Machine-learning estimates, not calculations

With ML-predicted r2SCAN+rVV10, we obtain for a film of NdZn(111) (Pm$\bar{3}$m) on SnO(001) (P4/nmm) (remark: this method failed a lab check: work of separation) a work of separation of 1.3 J/m². Calculations on a film of Nb$_2$Se(001) (C2/m) on K$_2$SnCl$_6$(100) (Fm$\bar{3}$m) with ML-predicted r2SCAN+rVV10 (remark: this method failed a lab check: work of separation) yield a work of separation of 0.4 J/m². With ML-predicted r2SCAN+rVV10, we obtain for a film of ScAl$_3$(100) (Pm$\bar{3}$m) on SnF$_4$(001) (I4/mmm) (remark: this method failed a lab check: work of separation) a work of separation of 2.96 J/m². With ML-predicted r2SCAN+rVV10, we obtain for a film of Au(110) (Fm$\bar{3}$m) on YGe(111) (Cmcm) a work of separation of 2.39 J/m². Calculations on a film of MoB$_2$(10$\bar{1}$4) (R$\bar{3}$m) on Co$_2$Si(001) (Pnma) with ML-predicted r2SCAN+rVV10 yield a work of separation of 4 J/m². With ML-predicted r2SCAN+rVV10, we obtain for a film of Pt(100) (Fm$\bar{3}$m) on Na$_2$PtO$_2$(001) (Immm) (remark: this method failed a lab check: work of separation) a work of separation of 1.06 J/m². Calculations on B-ended MoB$_2$(0001) covered by Ti(0001) with ML-predicted r2SCAN+rVV10 (remark: this method has passed no lab check, and failed one on pairs that react) yield a work of separation of 7.57 J/m². With ML-predicted r2SCAN+rVV10, we obtain for Cmcm BaPdS2(110) on Pbam Ca2SnO4(010) a work of separation of 1.09 J/m². Calculations on a film of NbC(100) (Fm$\bar{3}$m) on Ir(100) (Fm$\bar{3}$m) with ML-predicted r2SCAN+rVV10 yield a work of separation of 3.64 J/m². With ML-predicted r2SCAN+rVV10, we obtain for a film of Mo(100) (Im$\bar{3}$m) on Rh(111) (Fm$\bar{3}$m) a work of separation of 5.29 J/m². Calculations on a film of ScB$_{12}$(110) (Fm$\bar{3}$m) on ZrS$_3$(001) (P2$_1$/m) with ML-predicted r2SCAN+rVV10 (remark: this method failed a lab check: work of separation) yield a work of separation of 1.57 J/m². Calculations on a film of NbN(10$\bar{1}$2) (P$\bar{6}$m2) on LiPd(10$\bar{1}$0) (P$\bar{6}$m2) with ML-predicted r2SCAN+rVV10 yield a work of separation of 3.32 J/m².